Estimates for ideal, clean interfaces

estimated r2SCAN+rVV10 run on chromium(110) [Im-3m]/Nb3Si2(110) [P4/mbm] stack finished: work of separation W_sep = 4.15 J/m²
estimated r2SCAN+rVV10 run on Ba3SnO(111) [Pm-3m]/molybdenum phosphide (0001) [P-6m2] stack finished: work of separation W_sep = 2.22 J/m²
estimated r2SCAN+rVV10 run on Nb3S4(11-20) [P6_3/m]/Ni2In3(01-11) [P-3m1] stack finished: work of separation W_sep = 0.97 J/m²
estimated r2SCAN+rVV10 run on P4/nmm Ta2Se(001) on F-43m BN(110) (remark: this method failed a lab check: work of separation) finished: work of separation W_sep = 0.43 J/m²
estimated r2SCAN+rVV10 run on CoAl(110) on HfO2(101) (tetragonal zirconia structure) (remark: this method failed a lab check: a work of adhesion's change between two substrates) finished: work of separation W_sep = 1.28 J/m²
estimated r2SCAN+rVV10 run on Cmce Bi2TeO6(110) on Fm-3m RbF(100) finished: work of separation W_sep = 0.51 J/m²
estimated r2SCAN+rVV10 run on magnesium(0001) [P6_3/mmc]/silver(111) [Fm-3m] stack finished: work of separation W_sep = 1.81 J/m²
estimated r2SCAN+rVV10 run on Pd13Te3(111) [Fd-3m]/NbRu(111) [P4/mmm] stack finished: work of separation W_sep = 4.81 J/m²
estimated r2SCAN+rVV10 run on Pm-3m YZn(110) on Pm-3m FeNi3(100) finished: work of separation W_sep = 3.61 J/m²
estimated r2SCAN+rVV10 run on PdGa(100) [P2_13]/cobalt monosilicide (100) [P2_13] stack finished: work of separation W_sep = 2.56 J/m²
estimated r2SCAN+rVV10 run on AlGa3N4(010) [Cm] [wurtzite (11-20)]/yttrium tantalate (001) [P2/c] stack finished: work of separation W_sep = 2.55 J/m²
estimated r2SCAN+rVV10 run on Co2FeAl(110) [Fm-3m]/indium(001) [I4/mmm] stack finished: work of separation W_sep = 2.09 J/m²
estimated r2SCAN+rVV10 run on I4/mcm CoSn2(101) on R-3m Bi(01-12) finished: work of separation W_sep = 0.87 J/m²
estimated r2SCAN+rVV10 run on molybdenum mononitride (10-10) [P6_3mc]/zirconium tritelluride (001) [P2_1/m] stack finished: work of separation W_sep = 0.81 J/m²
estimated r2SCAN+rVV10 run on 6H silicon carbide (0001)A/boron subarsenide (01-12) [R-3m] stack finished: work of separation W_sep = 3.44 J/m²
estimated r2SCAN+rVV10 run on gold(100) [Fm-3m]/tungsten mononitride (10-10) [P-6m2] stack finished: work of separation W_sep = 1.3 J/m²